formula & symmetry & system & functional & remark & result \\
\hline
Ti2NbSi & Cmcm & (041) facet & ML-r2SCAN & - & work function 3.91 eV \\
Rh7InBi2Te2 & I4/mmm & - & ML-r2SCAN & - & plasma frequency 3.60 eV \\
Ru2SiO6 & P2_1 & (001) facet & ML-r2SCAN & - & work function 6.13 eV \\
junction between In0.1875Al0.125Ga0.6875As and In0.3125Ga0.6875As0.125P0.875 grown on MgS(001) & - & - & ML-HSE06 with spin–orbit coupling & this method failed a lab check & electron barrier from the first layer into the second 0.27 eV \\